These calculated values have been blurred a little, so none is exact.

If you need the metastable transition level (4+/3+) above E$_v$ for a N atom occupying an O lattice site complexed with an interstitial Cu atom in alpha-Al$_2$O$_3$ (R-3c, rhombohedral), approximate DFT (r2SCAN) gives -0.9 eV.
Checked the approximate hybrid DFT (HSE06) binding energy E$_b$ (energy released on pairing) for E$_F$ = E$_v$ + E$_g$/2 for a La atom occupying a Zr lattice site complexed with the O vacancy in zircon (ZrSiO$_4$) and got about 1.0 eV.
In approximate PBE0, the acceptor level (0/-) above E$_v$ associated with a Hf atom occupying an Y lattice site complexed with a N atom occupying an O lattice site in cubic Y$_2$O$_3$ (Ia-3, cubic) is about 6.20 eV.
When the GeI$_2$/HfNBr vdW heterojunction is treated with approximate r²SCAN+rVV10 with HSE06 band edges, the band offset CBM(GeI$_2$) − CBM(HfNBr) is about 0.0 eV.
Approximate DFT (r2SCAN) predicts the impurity energy at the interface relative to the Si interior for Be substituting for Ge or Si at the Si$_{0.5}$Ge$_{0.5}$/Si(111) heterointerface (0.65 × 10¹⁴ atoms per square centimeter) (remark: the alloy is an ordered stand-in) to be about -0.7 eV.
Applied to an Al atom occupying a Zr lattice site complexed with a F atom occupying an O lattice site in ordered Hf$_{0.5}$Zr$_{0.5}$O$_2$ (Pc, monoclinic, atomically ordered alloy), approximate DFT (r2SCAN) gives the ΔE relative to the closest pair (lowest found, q = 0, d = 4.82 Å) as 0.5 eV.
In the case of the I4/mmm Bi$_2$O$_2$Se(103)/P-4m2 AlGaAs$_2$(100) [zincblende (110)] heterojunction, the band offset VBM(Bi$_2$O$_2$Se) − VBM(AlGaAs$_2$) from approximate r²SCAN+rVV10 with HSE06 band edges is about -1.28 eV.
Approximate hybrid DFT (HSE06) binding energy E$_b$ (energy released on pairing) for V$_{\mathrm{O}}^{×}$ + H$_{\mathrm{i}}$′ ⇌ (V$_{\mathrm{O}}$–H$_{\mathrm{i}}$)′ for the O vacancy complexed with an interstitial H atom in cubic Y$_2$O$_3$: 0.27 eV.
